Note: every value here is a machine-learned estimate of the named method's result; none was calculated or measured. Some random noise has been added.

Next is the Be2SV cluster in diamond-cubic Ge (Fd-3m) (remark: all defects neutral), where ML-predicted HSE06 hybrid DFT puts the overall binding energy at about 3.5 eV.
Density functional theory with ML-predicted HSE06 hybrid DFT puts the binding energy of the complex for neutral pair from neutral constituents (positive if bound) for the complex formed by a Hf-on-Si substitution and Na at an interstitial site in zinc-blende SiGe (F4̄3m, #216, an ordered alloy) at 1.1 eV.
In ML-predicted HSE06 hybrid DFT, the complex binding energy (> 0 is attractive) for neutral defects associated with hydrogen replacing oxygen adjacent to an interstitial lithium atom in θ-Al2O3 is 2.5 eV.
We consider LaOBr(001) (matlockite structure) coated with Cr(110), with 9.7e14 atoms/cm² of Cl at the boundary (remark: this method failed a lab check: a work of adhesion's change between two substrates), for which the ML-predicted r2SCAN+rVV10 relaxed work of adhesion is about 0.5 J/m^2.
